ML estimates for known or invented materials

We ran an ML model of the study of adsorption in HSE06 (starting from r²SCAN's structures) on a (21-34)-oriented Y2Zn2TaN5 surface (R-3m, No. 166) and found that its HSE06-calculated sulfur adsorption energy ΔE_S is -0.83 eV.
When a (001)-oriented Si2GaZn surface (Amm2, No. 38) is calculated with an ML model of the study of adsorption in HSE06 (starting from r²SCAN+rVV10's structures), the HSE06-calculated chlorine adsorption energy ΔE_Cl is -0.92 eV.
We ran ML-r2SCAN on a (010)-oriented KNaLa2Ag(AlO3)3 surface (Ima2, No. 46) and found that its r²SCAN adsorption energy of O is 1.91 eV.
When a (010)-oriented ZnAl2SnN4 surface (Pc, No. 7) is calculated with ML-r2SCAN, the r²SCAN adsorption energy of HCOO is -1.62 eV.